At the ML-r²SCAN level, PdSc$_2$Si$_3$ [Pmma] shows a ρ(300 K) of 40 micro-ohm cm. At the ML-r²SCAN level, La10Si6Ag3Au2N4 [C222] shows a ρ(300 K) of 120 micro-ohm cm. At the ML-PBEsol+SOC level, MAX-phase Hf$_2$GeC shows a ρ(300 K) of 19 micro-ohm cm. At the ML-r²SCAN level, InPdMg [Pnma] shows a ρ(300 K) of 11 micro-ohm cm. At the ML-r²SCAN level, Zr$_{25}$Sc$_2$Si$_9$Rh$_3$ [R$\bar{3}$m] shows a ρ(300 K) of 146 micro-ohm cm. According to ML-r²SCAN, Zn$_{59}$Mg$_6$Hf$_2$Ba$_2$ [Cmcm] has a ρ(300 K) of 30 micro-ohm cm. At the ML-r²SCAN level, CuNi$_2$Co [P$\bar{6}$m2] shows a ρ(300 K) of 3.1 micro-ohm cm. At the ML-r²SCAN level, SmTa$_2$C$_2$ [Fddd, No. 70] shows a ρ(300 K) of 39 micro-ohm cm. At the ML-GGA-PBEsol level, ordered Te$_{1.5}$Se$_{0.5}$Pd$_7$ [Cmme] shows a ρ(300 K) of 57 micro-ohm cm. According to ML-r²SCAN, CuZnDySi$_2$ [P4/nmm] has a ρ(300 K) of 19 micro-ohm cm. At the ML-r²SCAN level, Y2GaGe [P21/m] shows a ρ(300 K) of 39 micro-ohm cm. According to ML-r²SCAN, AlNi$_5$Se [P4/mmm] has a ρ(300 K) of 33 micro-ohm cm. According to ML-r²SCAN, SnSb$_2$Te [R3m] has a ρ(300 K) of 63 micro-ohm cm. According to ML-r²SCAN, Nb3Si2BPt9 [P-1] has a ρ(300 K) of 79 micro-ohm cm. According to ML-PBEsol+SOC, La5Cu4Zn [P4/mmm] has a ρ(300 K) of 46 micro-ohm cm. At the ML-r²SCAN level, SiTaS$_2$ [P6$_3$/mmc] shows a ρ(300 K) of 34 micro-ohm cm. According to ML-PBEsol+SOC, La$_3$Ga$_{19}$Si$_2$Ru$_3$Pt [P$\bar{4}$2m] has a ρ(300 K) of 70 micro-ohm cm. At the ML-GGA-PBEsol level, SrMg2Zn3 [Cmcm] shows a ρ(300 K) of 23 micro-ohm cm. At the ML-r²SCAN level, La$_4$Sm$_2$Ga$_2$P$_6$Au [R3m] shows a ρ(300 K) of 64 micro-ohm cm. At the ML-r²SCAN level, Al$_3$BeTa$_4$Hf$_{24}$ [R$\bar{3}$m] shows a ρ(300 K) of 161 micro-ohm cm. According to ML-r²SCAN, V$_3$Be$_2$Ti$_2$C$_5$ [R$\bar{3}$m] has a ρ(300 K) of 30 micro-ohm cm. According to ML-r²SCAN, BiCu$_3$ [Imm2] has a ρ(300 K) of 17 micro-ohm cm. According to ML-r²SCAN, Dy$_3$NiAu$_3$Ge$_2$ [P$\bar{6}$2m, No. 189] has a ρ(300 K) of 50 micro-ohm cm. According to ML-r²SCAN, Ga$_3$V$_2$Nb$_4$N$_3$ [P6$_3$/mmc] has a ρ(300 K) of 63 micro-ohm cm. According to ML-r²SCAN, NiY$_4$N$_3$ [Cmcm] has a ρ(300 K) of 37 micro-ohm cm. At the ML-r²SCAN level, DyPd4B [P6/mmm] shows a ρ(300 K) of 21 micro-ohm cm. According to ML-r²SCAN, Dy$_2$InZn$_2$ [P4/mbm, No. 127] has a ρ(300 K) of 45 micro-ohm cm. At the ML-r²SCAN level, Ni$_3$Fe$_2$Si$_3$ [P$\bar{3}$m1] shows a ρ(300 K) of 25 micro-ohm cm. According to ML-r²SCAN, Zn$_4$Ho [Cmmm] has a ρ(300 K) of 19 micro-ohm cm. At the ML-r²SCAN level, Ag$_4$In$_3$TaZr [Pm$\bar{3}$m] shows a ρ(300 K) of 29 micro-ohm cm. According to ML-GGA-PBEsol, LiLaMg2 [F-43m] has a ρ(300 K) of 54 micro-ohm cm. According to ML-GGA-PBEsol, RbPd$_3$O [Cmcm] has a ρ(300 K) of 51 micro-ohm cm.